ML estimates for real and hypothetical materials (not calculations)

ML-r2SCAN gives Ti5Ge3 on Ge(001) an interfacial energy of 0.92 J/m2. ML-r2SCAN gives WRh3 on Si(110), with segregated Zr an interfacial energy of -0.93 J/m2. ML-r2SCAN predicts that the AlGaN2(10-10)/RuZn3 interface has an interfacial energy of 1.76 J/m2. ML-r2SCAN gives the Ge(111)/ScZn interface an interfacial energy of -0.52 J/m2. ML-r2SCAN predicts that the SiGe(001)/TiFe2 interface has an interfacial energy of 1.78 J/m2. ML-r2SCAN predicts that the 4H-SiC(000-1)/ScAg interface has an interfacial energy of 1.16 J/m2. ML-r2SCAN gives VZn3 on GaAs(001) an interfacial energy of 0.90 J/m2. ML-r2SCAN predicts that the SiGe(110)/NbCrN interface has an interfacial energy of 0.62 J/m2. ML-r2SCAN gives the InAlP2(001)/Hf2Ni interface an interfacial energy of -0.40 J/m2. ML-r2SCAN predicts that the Si(001)/Co2Si interface, with interfacial Te has an interfacial energy of 0.84 J/m2. ML-r2SCAN predicts that the β-Ga2O3(100)/Li interface has an interfacial energy of -6.17 J/m2. ML-r2SCAN predicts that the Si(110)/Mg2Au interface has an interfacial energy of 0.90 J/m2. ML-r2SCAN predicts that the AlGaN2(10-10)/CaSi interface has an interfacial energy of 0.88 J/m2. ML-r2SCAN predicts that the Ga2AsP(110)/VH2 interface has an interfacial energy of 1.15 J/m2. ML-r2SCAN predicts that ErGa3 on β-Ga2O3(010) has an interfacial energy of -0.34 J/m2. ML-r2SCAN predicts that the Ga2AsSb(110)/ZrCu5 interface has an interfacial energy of 0.52 J/m2. ML-r2SCAN predicts that the AlGaN2(10-10)/Pt5Ga3 interface has an interfacial energy of 1.32 J/m2. ML-r2SCAN gives ScGe on GaN(10-10) an interfacial energy of 0.40 J/m2. ML-r2SCAN predicts that TaPt3 on Si(111) has an interfacial energy of 0.18 J/m2. ML-r2SCAN predicts that the CdZnTe2(001)/PtBi interface has an interfacial energy of 0.53 J/m2. ML-r2SCAN predicts that LaRh3 on ZnO(000-1) has an interfacial energy of -1.91 J/m2. ML-r2SCAN predicts that the diamond(110)/Ti3Pt interface has an interfacial energy of 2.76 J/m2. ML-r2SCAN gives Er3Si5 on AlN(10-10) an interfacial energy of 1.33 J/m2. ML-r2SCAN predicts that the 6H-SiC(000-1)/RuSb interface has an interfacial energy of 1.22 J/m2. ML-r2SCAN gives the BAs(110)/NbC interface an interfacial energy of 1.16 J/m2. ML-r2SCAN predicts that the c-BN(001)/Pd2Si interface has an interfacial energy of 4.70 J/m2. ML-r2SCAN gives Gd on AlN(0001) an interfacial energy of 0.02 J/m2. ML-r2SCAN gives the 4H-SiC(0001)/Mo3Ga interface an interfacial energy of 2.18 J/m2. ML-r2SCAN gives the ZnO(10-10)/Ni2B interface an interfacial energy of 1.69 J/m2. ML-r2SCAN predicts that the AlP(001)/Mo2N interface has an interfacial energy of 1.17 J/m2. ML-r2SCAN predicts that Cd on AlSb(001) has an interfacial energy of 0.48 J/m2. ML-r2SCAN gives the AlSb(110)/Ta3B4 interface an interfacial energy of 1.54 J/m2.